Rough figures, taken from calculations and perturbed at random

θ-Al2O3 [C2/m], Mg on Al's site next to Mg on Al's site; approximate HSE06 hybrid DFT; binding energy of the complex ((Mg_Al–Mg_Al)⁰ formed from Mg_Al⁰ + Mg_Al⁰, isolated defects minus complex): -0.01 eV
wurtzite gallium nitride [P6₃mc, no. 186], Fᵢ–Zn_Ga center; approximate HSE06 hybrid DFT (remark: Zn_Ga–F_i can rearrange into a lower defect; F_i can rearrange into a lower defect); binding energy of the complex (neutral pair from neutral constituents, isolated defects minus complex): 1.1 eV
monoclinic hafnium oxide, Si_Hf–Si_Hf center; approximate HSE06 hybrid DFT (remark: some electrons of Si_Hf–Si_Hf(-4) may be the host's own; Si_Hf–Si_Hf(-4) may not be converged; some electrons of Si_Hf(-2) may be the host's own); binding energy of the complex ((Si_Hf–Si_Hf)⁴⁻ formed from Si_Hf²⁻ + Si_Hf²⁻, isolated defects minus complex): -0.34 eV
diamond cubic silicon [Fd3̄m, no. 227], Crᵢ–Ge_Si center; approximate HSE06 hybrid DFT; binding energy of the complex ((Ge_Si–Crᵢ)⁺ formed from Ge_Si⁰ + Crᵢ⁺, isolated defects minus complex): -0.03 eV